Crystal, Symmetry, Case, Functional, Remark, Result
Ni8Ga4MoS8, "P63/mmc, No. 194", -, ML-r²SCAN+rVV10, -, largest atomic moment 0.9 μB
BaSrMn2O5, P4/mmm, -, ML-r²SCAN+U shifted to the HSE06 gap, -, refractive index at 589 nm 2.3
BaY3Al3Ga5GeTe, "R3m, No. 160", -, ML-r2SCAN, -, reflectance (650 nm) 54 %
TiV2Cr2AsO8, R-3m, -, ML-r²SCAN+U shifted to the HSE06 gap, -, onset of direct absorption at 10 per μm 2.0 eV
ordered Ga0.75Al0.25N, "Cm, No. 8", C substituting for N, ML-HSE06, further charges may be stable, transition level below conduction band (0/-1) 2.6 eV
"NiP on Si(110), with segregated Y", -, -, ML-r²SCAN with HSE06 band edges, this method failed a lab check, hole barrier 0.8 eV
Y3Fe2Al3O12 garnet, -, -, ML-HSE06, -, refractive index 1.9
RuAl(100)/Ba2TiO4(010) contact, -, -, ML-r²SCAN+rVV10 with HSE06 band edges, this method failed a lab check, hole barrier 3.4 eV
Ti8Mo2Mn, "C2/m, No. 12", -, ML-r2SCAN, -, elastic constant (C44) 46 GPa
La2MgCu2, "C2/m, No. 12", -, ML-r2SCAN, -, formation energy with spin-orbit coupling -0.2 eV/atom
MnPtRuCo, P4mm, -, ML-r2SCAN, -, reflectance (dip in reflectance) 61 %
Mg3FeI2Br6, "Pmn21, No. 31", -, ML-r²SCAN+U+rVV10, -, density 4.3 g/cm³
Ca3Ga3In8, "Immm, No. 71", -, ML-r2SCAN, -, cohesive energy 2.8 eV/atom
Ba5SrO6, C2/m, "La on Sr's site, in the growth that favours it most", ML-r²SCAN with HSE06 band edges, further charges may be stable, formation energy with Fermi level at valence band top (charge +1) -3.6 eV
AgAuS, "C2/m, No. 12", -, ML-r²SCAN+rVV10, -, elastic constant (C33) 50 GPa
Mg16GaSn3Pt2, "C2/m, No. 12", -, ML-r2SCAN, -, interband ε2 (0.75 eV) 44
DyMgScAlGa2, "I-4, No. 82", -, ML-r2SCAN, -, reflectance (dip in reflectance) 49 %
ZnNiIr, Cmcm, -, ML-r2SCAN, -, absorption of a small sphere in water (700 to 1350 nm) 3.6 μm²/μm³
Ca2ZrSi8O20, "I422, No. 97", -, ML-r²SCAN shifted to the HSE06 gap, -, onset of direct absorption at 1 per μm 7.1 eV
Pd2Cu2H, "Cmce, No. 64", -, ML-r2SCAN, -, interband ε2 (2 eV) 16
Ba2Ag4Ge2SeS7, "P-1, No. 2", 300 K, ML-r²SCAN+rVV10, -, tunnelling percent of conductivity 34
TaNb4Ag, "P21/m, No. 11", -, ML-r2SCAN, -, unscreened plasma energy of free electrons 4.4 eV
non-crystalline (Y2O3)0.86(Al2O3)0.14, -, -, ML-r²SCAN with HSE06's shift, a learned potential made the glass; this method failed a lab check, refractive index at 633 nm 1.95
H28C24N5ClO7, "C2/m, No. 12", -, ML-r²SCAN+rVV10 shifted to the HSE06 gap, -, refractive index at 589 nm 1.8